# Approximate values from a learned model

Crystal  Space group  System  Theory  Remark  Result
CaLaPd  P4/mmm  -  ML-r2SCAN  -  bulk modulus 38.8 GPa
ZnSnO$_{2}$  Pca2$_{1}$  -  ML-HSE06+D3  -  predicted band gap 2.97 eV
La$_{4}$O$_{4}$S$_{3}$  Amm2  neutral S vacancy defect (Vac$_{S}$), S-rich conditions  ML-r2SCAN  -  defect formation energy 1.37 eV
orthorhombic CaPtO$_{3}$ (110)/SiO$_{2}$ (110) (I$\bar{4}$2d) interface, coincidence cell 2  -  -  ML-r2SCAN+rVV10 with HSE06 band edges  -  valence offset (film less substrate) 2.45 eV
PbSn2F6  P-1  (100) surface  ML-r2SCAN+rVV10  -  ionization energy 6.15 eV
KV$_{2}$Si$_{2}$  I4/mmm  -  ML-r2SCAN  -  bulk modulus 40.0 GPa
Sr2LaGaS5  No. 36  -  ML-r2SCAN  without LO-TO splitting  top optical phonon 379 cm-1
amorphous Ga54Ge24Te22  -  -  ML-r2SCAN+rVV10  a learned potential made the glass  density 5.43 g/cm³
Ca4Mn4MoO10  Cmcm  -  ML-r2SCAN+U+rVV10  -  hole mass 4.0 m_e
Li$_{5}$ReO$_{6}$  C2/m  -  ML-r2SCAN  -  static permittivity 21.7
Ca2Y2CSb2  I4/mmm  -  ML-r2SCAN+rVV10  -  plasma frequency 1.07 eV
NdOCl  P4/nmm  (001) surface  ML-r2SCAN+rVV10  4f levels left out  ionization energy 7.56 eV
amorphous H$_{40}$Sc$_{19}$Zr$_{41}$ (2.080 g/cc)  -  -  ML-r2SCAN+rVV10  a learned potential made the glass  Young's modulus 85 GPa
junction between InGaAs (75% In) and GeSn (9.375% Sn) on a (001) AlAs$_{0.9375}$P$_{0.0625}$ substrate  -  -  ML-HSE06 + SOC  this method failed a lab check  electron barrier from the first layer into the second 0.41 eV
GeTeS  P21/c  P on Te's site  ML-r2SCAN+rVV10 with HSE06 band edges  further charges may be stable  transition level above valence band (0/-1) 0.77 eV
junction between PbZr$_{0.25}$Ti$_{0.75}$O$_{3}$ and Ca$_{0.5}$Pb$_{0.5}$SnO$_{3}$ on a (001) La$_{0.5}$Y$_{0.5}$Al$_{0.25}$Sc$_{0.75}$O$_{3}$ substrate  -  -  an ML model of a dielectric-dependent hybrid + SOC  this method failed a lab check  hole barrier from the first layer into the second 0.24 eV
AlGaMoP3N9  Pna21  (010) surface, from the bulk band edges  ML-HSE06  -  ionization energy 6.57 eV
AuPbHfTe$_{3}$  P2$_{1}$/m  -  ML-r2SCAN+rVV10  -  plasma frequency 2.04 eV
ScTc$_{2}$Ca$_{6}$  Pnma  -  ML-HSE06  -  predicted band gap 0.00 eV
monoclinic CaGa$_{4}$O$_{7}$ (100)/cubic La$_{2}$Hf$_{2}$O$_{7}$ (110) interface  -  -  ML-r2SCAN+rVV10 with HSE06 band edges  -  valence offset (film less substrate) -0.11 eV
RbTaTeO$_{6}$  P2/c  Te vacancy migration, ion charge: 3, path: the easiest  ML-r2SCAN on a learned potential's paths  -  migration barrier 2.25 eV
Os(0001) on PbO(001) (litharge structure)  -  -  ML-r2SCAN+rVV10 with HSE06 band edges  -  electron barrier 0.68 eV
junction between KTaO$_{3}$ and SrSnO$_{3}$ on a (001) YIn$_{0.75}$Lu$_{0.25}$O$_{3}$ substrate  -  -  an ML model of a dielectric-dependent hybrid + SOC  this method failed a lab check  hole barrier from the first layer into the second 0.49 eV
ordered Ga$_{0.5}$Al$_{0.5}$P  P$\bar{4}$m2  Al-site Si (Si$_{Al}$), growth conditions most conducive to defect formation  ML-r2SCAN with HSE06 band edges  further charges may be stable  formation energy with Fermi level in mid gap -0.01 eV